# Values estimated by a neural network for known or invented materials

With ML-r2SCAN, we obtain for BaZn15S16 (space group P63mc) a bulk modulus B of 73 GPa.
With an ML model of the study of a defect (r2SCAN, against HSE06's band edges), we obtain for S in an interstitial position in diindium trioxide (In₂O₃) (space group Ia3̄, No. 206) (remark: further charges may be stable) a ΔE_f of the defect at midgap under optimal growth conditions for its formation of 1.58 eV.
With ML-r2SCAN+rVV10, we obtain for (TiO2)0.617(La2O3)0.143(GeO2)0.24 glass (remark: a learned potential made the glass) a mass density of 4.72 g/cm³.
With ML-r2SCAN, we obtain for Ti2Pd3 on Ge(111) an interfacial energy γ of 0.12 J/m2.
Calculations on KZnBe₃F₉ (space group P6̄c2, No. 188) with ML-HSE06 yield an optical permittivity ε_opt of 1.86.
With ML-r2SCAN+rVV10, we obtain for LiSn₂IBr₄ (space group R3̄, No. 148) an electron effective mass m* of 0.59 m₀.
Calculations on an amorphous Ga₂O₃ gate dielectric on 3C-SiC with ML-r2SCAN with hybrid band edges (remark: a learned potential made the glass; this method failed a lab check) yield a conduction band lineup (Ga₂O₃ measured from 3C-SiC) of -0.21 eV.
Calculations on PrMg₂ (100)/BaO (100) with ML-r2SCAN+rVV10 (remark: this method failed a lab check) yield a work of separation of 1.05 J/m2.
Calculations on Se vacancy in Sr2Bi2Se5 (space group Pnma) with ML-DD-RSH-CAM (remark: further charges may be stable) yield a (−1/0) thermodynamic transition level above the valence band edge of 1.59 eV.
Calculations on NbV3Bi4O16 (space group Pbcn) with ML-r2SCAN yield an optical permittivity ε_opt of 5.51.
With ML-r2SCAN, we obtain for cobalt containing dissolved antimony at 750 kelvin a ΔG_seg (bulk → GB) of -0.67 eV.
With ML-r2SCAN+rVV10 with HSE06 band edges, we obtain for the Cs₂O (0001)/CuGaS₂ (101) interface a valence band lineup (Cs₂O measured from CuGaS₂) of 1.58 eV.
With ML-r2SCAN, we obtain for BrO2F (space group P212121) a predicted electronic band gap of 3.43 eV.
With ML-r2SCAN+U, we obtain for CoPd₂ZrO₆ (space group C2/m, No. 12) an intraband plasma frequency of 1.78 eV.
Calculations on O on S's site in CaAgScS3 (space group P21/m) with ML-r2SCAN with HSE06 band edges (remark: further charges may be stable) yield a (−1/0) thermodynamic transition level above the valence band edge of 1.72 eV.
With ML-r2SCAN, we obtain for ZrTi₂Cu₂Sn₂ (space group C2/m, No. 12) an intraband plasma frequency of 2.10 eV.
With ML-r2SCAN, we obtain for Ta7Nb8PtC16 (space group P-1) an intraband plasma frequency of 3.91 eV.
Calculations on the CaO (100)/hexagonal MoTe₂ (0001) interface with ML-r2SCAN+rVV10 with HSE06 band edges yield a valence band lineup (CaO measured from MoTe₂) of -0.45 eV.
Calculations on the Ir₃Sn₇(211) surface (space group Im3̄m, No. 229) with ML-r2SCAN yield a work function of 4.37 eV.
With ML-PBEsol + SOC, we obtain for Pt5ZnP (space group P4/mmm) a bulk resistivity at room temperature of 25.6 μΩ cm.
Calculations on NiHfN₂ (space group P3m1, No. 156) with ML-r2SCAN yield a predicted electronic band gap of 0.50 eV.
Calculations on Sb on amorphous Al2O3 with ML-r2SCAN (remark: a learned potential made the glass; this method failed a lab check) yield an effective metal work function of 4.48 eV.
With ML-r2SCAN+rVV10, we obtain for Im-3m Cr(100) on R3m InSe(0001) (remark: this method failed a lab check) a work of separation of 1.38 J/m2.
Calculations on amorphous gallium-arsenic-sulfur (17 at.% Ga, 27 at.% As and 56 at.% S) with ML-HSE06 (remark: a learned potential made the glass) yield a predicted bandgap energy with band tails omitted of 2.36 eV.